Predictions of a model fitted to DFT for real and hypothetical materials (not simulated directly).

According to ML-r2SCAN, the (11-20) rhombohedral CrTi17O3 surface (R3m, #160) has an E_vac − EF of 3.6 eV.